| formula | method | remark | conduction band offset (barrier for electrons) [eV] |
|---|---|---|---|
| 4H-SiC covered by a-Ge0.6Zr0.4O2 | ML-r²SCAN with hybrid band edges | a learned potential made the glass; this method failed a lab check | 0.50 |
| SiGe covered by a-TiO1.45N0.36 | ML-r²SCAN with hybrid band edges | a learned potential made the glass; this method failed a lab check | 0.21 |